Formula, Space group, Functional, Surface energy per unit area [J m-2]
orthorhombic Pb5Tl3(0 0 1), "Pmma, #51", ML-DFT (r2SCAN), 0.31